Estimates for ideal, clean interfaces

- C2/c BiVO4(010) on P-421m AgYTe2(001): surrogate r2SCAN+rVV10 work of separation W_sep 0.93 J m-2
- rhombohedral KYS2(0001) on top of hexagonal BaAgP(0001): surrogate r2SCAN+rVV10 work of separation W_sep 1.27 J m-2
- R-3 TiNb3O6(10-11) on Fm-3m PrN(100): surrogate r2SCAN+rVV10 work of separation W_sep 1.11 J m-2
- hexagonal Hf(10-10) on top of tetragonal MoSi2(001): surrogate r2SCAN+rVV10 work of separation W_sep 4.32 J m-2
- hexagonal Ta2GaC(0001) on top of orthorhombic YCuS2(100): surrogate r2SCAN+rVV10 (remark: this method failed a lab check: work of separation) work of separation W_sep 2.15 J m-2
- Ba(110) on TaN(110) (rock salt structure): surrogate r2SCAN+rVV10 (remark: this method has passed no lab check, and failed one on pairs that react) work of separation W_sep 2.46 J m-2
- Fm-3m Au(111) on P63/mmc Na3Sb(0001): surrogate r2SCAN+rVV10 (remark: this method failed a lab check: work of separation) work of separation W_sep 1.05 J m-2
- cubic CuS2(100) on top of cubic PdAs2(110): surrogate r2SCAN+rVV10 work of separation W_sep 0.88 J m-2
- tetragonal Ta2Ni(110) on top of cubic LaPd3(110): surrogate r2SCAN+rVV10 work of separation W_sep 4.22 J m-2
- trigonal PtTe2(0001) on top of rhombohedral Pt3Te4(0001): surrogate r2SCAN+rVV10 work of separation W_sep 0.6 J m-2
- tetragonal SmSF(001) on top of tetragonal HfO2(001): surrogate r2SCAN+rVV10 work of separation W_sep 0.95 J m-2
- trigonal IrGe4(10-11) on top of hexagonal La(0001): surrogate r2SCAN+rVV10 work of separation W_sep 2.79 J m-2